# Estimates from a network trained on simulations for real and hypothetical materials

compound  symmetry  system  theory  result
SrSn3Te4  P-3m1  (0001) surface  ML-r2SCAN meta-GGA  surface energy 0.17 J/m2
monoclinic ThZr$_{2}$GeO$_{8}$  Cm  V$_{O}^{×}$ defect, O-rich growth conditions  ML-r2SCAN meta-GGA  E$_{f}$ 4.16 eV
orthorhombic Mg$_{6}$MnO$_{8}$  Cmcm  -  ML-HSE06 hybrid DFT  E$_{form}$ -2.63 eV atom⁻¹
K3SiPo3  C2/c  -  ML-r2SCAN+rVV10  CBM effective mass 0.42 m_e